Surrogate-model predictions

| Compound | Functional | Remark | Result |
|---|---|---|---|
| TiRe(111) deposited on NaTmS2(0001) | ML-estimated r²SCAN+rVV10 | this method failed a lab check: work of separation | ideal work of separation (W_sep) 1.58 J m⁻² |
| Y2Si2O7(111)/CuPd(110) interface | ML-estimated r²SCAN+rVV10 | this method failed a lab check: a work of adhesion's change between two substrates | separation work 0.9 J m⁻² |
| VTc(110) deposited on hexagonal Co(10-11) | ML-estimated r²SCAN+rVV10 | - | ideal work of separation (W_sep) 4.91 J m⁻² |
| P63/mmc Sr(0001) on P42/mnm TaO2(100) | ML-estimated r²SCAN+rVV10 | - | ideal work of separation (W_sep) 1.45 J m⁻² |